Machine-learning estimates, not calculations

[ML-r²SCAN+rVV10] P-6m2 MoP(0001) on Cmcm ScGe(010): work of interfacial separation = 3.48 J m⁻²
[ML-r²SCAN+rVV10] FeB-type TiB(101)/Ba(110) interface (remark: this method has passed no lab check, and failed one on pairs that react): work of separation (WoS) = 2 J m⁻²
[ML-r²SCAN+rVV10] P63/mmc Ti(0001) on P-3m1 PtSe2(0001): work of interfacial separation = 2.56 J m⁻²
[ML-r²SCAN+rVV10] cubic ScPd3(111)/trigonal SiO2(10-10) (remark: this method failed a lab check: work of separation): work of interfacial separation = 2.88 J m⁻²
[ML-r²SCAN+rVV10] In(101) on Ta2Si(112) (CuAl2 structure) (remark: this method has passed no lab check, and failed one on pairs that react): work of separation (WoS) = 2.27 J m⁻²
[ML-r²SCAN+rVV10] orthorhombic ZrSi2(021)/tetragonal MnAl(001): work of interfacial separation = 3.18 J m⁻²
[ML-r²SCAN+rVV10] tetragonal MnPd(001)/tetragonal CuInSe2(101) (remark: this method failed a lab check: work of separation): work of interfacial separation = 1.97 J m⁻²
[ML-r²SCAN+rVV10] orthorhombic YScO3(001)/cubic NaCl(100): work of interfacial separation = 0.62 J m⁻²
[ML-r²SCAN+rVV10] Cmcm TiSi2(010) on I23 Bi12SiO20(100) (remark: this method failed a lab check: work of separation): work of interfacial separation = 2.1 J m⁻²
[ML-r²SCAN+rVV10] P-3m1 La2O3(0001) on P4/nmm ThOS(001): work of interfacial separation = 0.67 J m⁻²
[ML-r²SCAN+rVV10] orthorhombic ThS2(100)/orthorhombic Rh2S3(100): work of interfacial separation = 0.68 J m⁻²
[ML-r²SCAN+rVV10] Si-terminated X1 oxyorthosilicate-type La2SiO5(010)/Sr(111) interface (remark: this method failed a lab check: a work of adhesion's change between two substrates): work of separation (WoS) = 0.79 J m⁻²
[ML-r²SCAN+rVV10] orthorhombic Co2Si(001)/orthorhombic WTe2(001): work of interfacial separation = 1.02 J m⁻²
[ML-r²SCAN+rVV10] orthorhombic Si2CN4(100)/cubic LiI(110): work of interfacial separation = 0.46 J m⁻²
[ML-r²SCAN+rVV10] tetragonal WB(001)/cubic SrS(100) (remark: this method failed a lab check: work of separation): work of interfacial separation = 1.1 J m⁻²
[ML-r²SCAN+rVV10] cubic ThTe(110)/tetragonal CuInS2(110) (remark: this method failed a lab check: work of separation): work of interfacial separation = 1.76 J m⁻²